Surrogate-model predictions

At the ML-predicted r²SCAN+rVV10 level, Er(0001) deposited on LuIr₂(100) shows an ideal work of separation (W_sep) of 4 J/m^2.
At the ML-predicted r²SCAN+rVV10 level, FeAl₆(001) deposited on RbHoSe₂(0001) (remark: this method failed a lab check: work of separation) shows an ideal work of separation (W_sep) of 0.25 J/m^2.
At the ML-predicted r²SCAN+rVV10 level, Fd-3m Si(100) on P-3m1 Ce2N2Se(01-11) shows an ideal work of separation (W_sep) of 1.89 J/m^2.
At the ML-predicted r²SCAN+rVV10 level, Ir(111) deposited on KPrTe₂(0001) (remark: this method failed a lab check: work of separation) shows an ideal work of separation (W_sep) of 0.6 J/m^2.
According to ML-predicted r²SCAN+rVV10, AgInTe₂(001) deposited on RbAu(100) has an ideal work of separation (W_sep) of 0.84 J/m^2.
At the ML-predicted r²SCAN+rVV10 level, a Rh(001)/Al₂O₃(100) (β-gallia structure) stack (remark: this method failed a lab check: a work of adhesion's change between two substrates) shows a separation work of 0.93 J/m^2.
At the ML-predicted r²SCAN+rVV10 level, Ag₃Sn(001) deposited on InBr(010) (remark: this method failed a lab check: work of separation) shows an ideal work of separation (W_sep) of 0.51 J/m^2.
According to ML-predicted r²SCAN+rVV10, MgAu(100) deposited on NdS(100) has an ideal work of separation (W_sep) of 1.29 J/m^2.
According to ML-predicted r²SCAN+rVV10, ε-GaSe(0001) deposited on LiO(0001) has an ideal work of separation (W_sep) of 0.35 J/m^2.
According to ML-predicted r²SCAN+rVV10, Rb₂Se(110) deposited on ScPdSb(110) has an ideal work of separation (W_sep) of 0.91 J/m^2.
At the ML-predicted r²SCAN+rVV10 level, Li₂S(110) deposited on MgTe₂(110) shows an ideal work of separation (W_sep) of 0.54 J/m^2.
According to ML-predicted r²SCAN+rVV10, R-3m Sr2NI(10-14) on Fm-3m Li3Sb(111) has an ideal work of separation (W_sep) of 0.81 J/m^2.
At the ML-predicted r²SCAN+rVV10 level, NdPt₂(110) deposited on NdScO₃(100) (remark: this method failed a lab check: work of separation) shows an ideal work of separation (W_sep) of 1.82 J/m^2.
At the ML-predicted r²SCAN+rVV10 level, a RuAl(110)/LaGaO₃(010) (orthorhombic perovskite type) stack (remark: this method failed a lab check: a work of adhesion's change between two substrates) shows a separation work of 2.39 J/m^2.
At the ML-predicted r²SCAN+rVV10 level, C2/c ZnSiO3(100) on R-3m CdCN2(01-12) shows an ideal work of separation (W_sep) of 1.07 J/m^2.
At the ML-predicted r²SCAN+rVV10 level, ScSb(100) deposited on As₂Se₃(010) (remark: this method failed a lab check: work of separation) shows an ideal work of separation (W_sep) of 0.53 J/m^2.
According to ML-predicted r²SCAN+rVV10, ZnCl₂(110) deposited on As₂Te₃(100) has an ideal work of separation (W_sep) of 0.32 J/m^2.
At the ML-predicted r²SCAN+rVV10 level, Co₂FeAl(100) deposited on AgBr(100) (remark: this method failed a lab check: work of separation) shows an ideal work of separation (W_sep) of 1.46 J/m^2.
According to ML-predicted r²SCAN+rVV10, BaF₂(111) deposited on ScN(100) has an ideal work of separation (W_sep) of 0.53 J/m^2.
According to ML-predicted r²SCAN+rVV10, Pnma MoGe2(100) on Fm-3m Rh(100) has an ideal work of separation (W_sep) of 4.27 J/m^2.
At the ML-predicted r²SCAN+rVV10 level, Zr₃Ge(100) deposited on YZn(100) shows an ideal work of separation (W_sep) of 2.91 J/m^2.
According to ML-predicted r²SCAN+rVV10, R-3m SnSb2Te4(0001) on C2/c BiVO4(010) has an ideal work of separation (W_sep) of 0.31 J/m^2.
According to ML-predicted r²SCAN+rVV10, YMg(100) deposited on BaMoO₄(001) (remark: this method failed a lab check: work of separation) has an ideal work of separation (W_sep) of 2.53 J/m^2.
According to ML-predicted r²SCAN+rVV10, SrBiO₃(010) deposited on BAs(110) has an ideal work of separation (W_sep) of 2.33 J/m^2.
According to ML-predicted r²SCAN+rVV10, Fe(110) on WO3(010) (monoclinic tungsten trioxide structure) (remark: this method failed a lab check: a work of adhesion's change between two substrates) has a separation work of 1.48 J/m^2.
According to ML-predicted r²SCAN+rVV10, LaRh(010) deposited on LaOS(111) (remark: this method failed a lab check: work of separation) has an ideal work of separation (W_sep) of 1.75 J/m^2.
At the ML-predicted r²SCAN+rVV10 level, MgB₂(101̄1) deposited on BaSi₂O₅(100) (remark: this method failed a lab check: work of separation) shows an ideal work of separation (W_sep) of 0.39 J/m^2.
According to ML-predicted r²SCAN+rVV10, Sn(100) deposited on Ru(101̄1) has an ideal work of separation (W_sep) of 3.38 J/m^2.
At the ML-predicted r²SCAN+rVV10 level, P213 FeSi(110) on P-3m1 MgI2(01-11) shows an ideal work of separation (W_sep) of 0.45 J/m^2.
At the ML-predicted r²SCAN+rVV10 level, I4/mcm CuAl2(101) on Cmcm Pd3Te2(010) shows an ideal work of separation (W_sep) of 2.5 J/m^2.
According to ML-predicted r²SCAN+rVV10, Ca(001) on Nb2O5(110) (B-type pentoxide structure) (remark: this method failed a lab check: a work of adhesion's change between two substrates) has a separation work of 2.31 J/m^2.
According to ML-predicted r²SCAN+rVV10, Zn(0001) deposited on Nb₂B₃(111) has an ideal work of separation (W_sep) of 2.38 J/m^2.